These calculated values have been blurred a little, so none is exact

Q: What does approximate HSE06 give for N on O's site next to Sn on Hf's site in monoclinic HfO2 (P21/c)?
A: The fixed-charge binding energy for N_O(+1) + Sn_Hf(0) → N_O–Sn_Hf(+1) is 0.13 eV.

Task: estimate the approximate r2SCAN result for Mo in interstitial configuration, q = 0 in zinc-blende GaAs (remark: If the spin changes on the way, to 4 unpaired electrons, the barrier in r2SCAN could be as low as 1.26 eV; If the spin changes on the way, to 4 unpaired electrons, the barrier in HSE06 could be as low as 1.27 eV; If the spin changes on the way, to 2 unpaired electrons, the barrier in r2SCAN in the smaller cell could be as low as 1.69 eV).
Answer: rate-limiting migration barrier (in all three dimensions) 1.69 eV

Q: What does approximate HSE06 give for a vacant O site beside substitutional W on the Hf sublattice in HfZrO4 (Pc) (an ordered alloy)?
A: The energy of the +1/0 transition above the valence band top is 4.61 eV.

Task: estimate the approximate HSE06 result for the F_O-H_i pair in corundum (Al2O3).
Answer: E_B (neutral) 4.03 eV

Q: What does approximate HSE06 give for the Al_Ga-Li_Ga pair in β-Ga2O3?
A: The binding energy (positive if they attract) (Al_Ga(0) + Li_Ga(-1) → Al_Ga–Li_Ga(-1)) is 0.05 eV.

Task: estimate the approximate HSE06 result for substitutional Ti on the Zr site in the first coordination shell of Ga occupying one Zr site in monoclinic ZrO2 (P21/c).
Answer: thermodynamic -1/-2 level above the valence band 4.46 eV

Task: estimate the approximate HSE06 result for a nearest-neighbor pair of a missing silicon atom and a carbon atom occupying a silicon site in alpha-quartz SiO2 (P3221) (remark: C_Si–v_Si(0) may not be converged; C_Si–v_Si can rearrange into a lower defect).
Answer: binding energy (positive if they attract) (between neutral defects) 0.22 eV

Q: What does approximate HSE06 give for the Y_Ge substitutional defect as a nearest neighbour of a single Hf atom replacing Ge in quartz-type GeO2 (remark: Hf_Ge–Y_Ge(-1) is lower with its parts further apart; Y_Ge can rearrange into a lower defect)?
A: The fixed-charge binding energy for Hf_Ge(0) + Y_Ge(-1) → Hf_Ge–Y_Ge(-1) is 0.02 eV.